CaCO₃(101̄4) on InP(111)B
functional: ML-r²SCAN+rVV10 with HSE06 band edges
valence band lineup (film measured from the substrate): -2.93 eV

Be₇CuTe₂O₁₂ [Cc, no. 9], interchange of one Be atom and one Cu atom, charge: 0
functional: ML-r2SCAN
formation energy of a close antisite pair: 0.98 eV

NaI(100) on BeO(101̄0)
functional: ML-r²SCAN+rVV10 with HSE06 band edges
valence band lineup (film measured from the substrate): 2.37 eV

Mg₉Ti₄Nb₂C₃ [C2/m, no. 12]
functional: ML-r2SCAN
bulk elastic modulus: 74 GPa

Nb₁₀N₇ [C2/m, no. 12], (101̄)-oriented surface
functional: ML-r2SCAN
E_vac − EF: 3.29 eV

Sn₃Te₂Br₂ [C2/m, no. 12]
functional: ML-r²SCAN+rVV10
me*: 0.239 m₀

silver plumbite [P1̄, no. 2], (011̄)-oriented surface
functional: ML-r2SCAN
VBM depth below vacuum: 4.99 eV

Y3SCl3 [R-3], (14-50) surface
functional: ML-r²SCAN+rVV10
E_vac − EF: 2.96 eV

AgP₁₅ [P1̄, no. 2], C at the P position (C_{P}), in the growth regime where the defect forms most readily
functional: ML-r²SCAN+rVV10 with HSE06 band edges
remark: further charges may be stable
energy of defect formation with the Fermi level at the gap centre: 1.96 eV

Al₁₄.₈Ti₈.₉Y₇.₄Si₅.₉O₆₃ glass
functional: ML-r2SCAN
remark: a learned potential made the glass
estimated energy gap including band tails: 3.35 eV

Ta₃Hf [Fm3̄m, no. 225], (111)-oriented surface
functional: ML-r2SCAN
surface energy per unit area: 2.55 J m⁻²

PdSO3 [P21/m], (001) surface
functional: ML-r2SCAN
VBM depth below vacuum: 6.29 eV

Na3Ga3As3Ir2Pd4 [P4/nmm]
functional: ML-r2SCAN
enthalpy of formation: -0.50 eV atom⁻¹

Sr₃Ti₅O₁₂ [C2/c, no. 15]
functional: ML-r²SCAN+U
remark: without LO-TO splitting
highest-frequency Γ mode without LO–TO splitting: 795 cm^-1

Pt(110)/1L SnSe contact
functional: ML-r²SCAN+rVV10
ideal work of separation (unrelaxed): 3.30 J m⁻²

α-bismuth tetratitanate, H interstitial defect (Hᵢ)
functional: ML-DD-RSH-CAM
remark: further charges may be stable
charge-state transition level (0/1+) referenced to the VBM: 3.93 eV

chalcopyrite zinc silicon nitride, Znᵢ diffusion, ion charge: 2, path: the easiest
functional: ML-HSE06 on a learned potential's paths
barrier height for migration: 0.52 eV

In₁₂.₇Zn₁₁.₉Te₁₀.₇W₃.₁O₆₁.₆ glass
functional: ML-r2SCAN
remark: a learned potential made the glass
total dielectric constant (electronic + ionic): 16.3

Bi(0001) on LaGaO3(120) (orthorhombic perovskite structure)
functional: ML-r²SCAN+rVV10
remark: this method failed a lab check
work of interfacial separation per unit area: 0.38 J m⁻²

Al₄Ni₄Ge₁₂Ir₃Rh₉ [Pmmn, no. 59], (100)-oriented surface
functional: ML-r2SCAN
surface energy per unit area: 1.49 J m⁻²

Ca2Y2Se5 [P-3m1], Ca vacancy
functional: ML-r²SCAN+rVV10 with HSE06 band edges
remark: further charges may be stable
charge-state transition level (1-/0) referenced to the VBM: 0.40 eV

MgZr3V5O16 [P1]
functional: ML-r²SCAN+U
me*: 7.6 m₀

Mg₂NiSb₂Si [C2/m, no. 12]
functional: ML-HSE06
enthalpy of formation: -0.26 eV atom⁻¹

SeS2 [R-3m]
functional: ML-HSE06+D3
estimated VBM–CBM gap: 0.81 eV

Ca2Pt3Sn5 [Pbam]
functional: ML-r2SCAN
estimated VBM–CBM gap: 0.00 eV

Ti₃NBi [Pm3̄m, no. 221], (310)-oriented surface
functional: ML-r²SCAN+rVV10
surface energy per unit area: 1.42 J m⁻²

K4Na2Ag2GeF14 [P21]
functional: ML-r²SCAN+rVV10
remark: without LO-TO splitting
highest-frequency Γ mode without LO–TO splitting: 611 cm^-1

Pb(001) on AlF3(10−10) (rhombohedral trifluoride structure)
functional: ML-r²SCAN+rVV10 with HSE06 band edges
n-type SBH: 1.67 eV

CaInIO₆ [P3̄1c, no. 163]
functional: ML-r²SCAN+U
modulus of elasticity in shear: 48.3 GPa

Al₁₃.₄Ti₇.₉Ta₇.₂Si₅.₈O₆₅.₆ glass
functional: ML-r²SCAN+rVV10
remark: a learned potential made the glass
ρ: 4.38 g/cm³

SrRuPdSi2 [I-4m2]
functional: ML-r2SCAN
intraband plasma frequency: 4.03 eV

Sr₂CoNi₃MoO₉ [I4̄, no. 82]
functional: ML-r²SCAN+U
enthalpy of formation: -1.91 eV atom⁻¹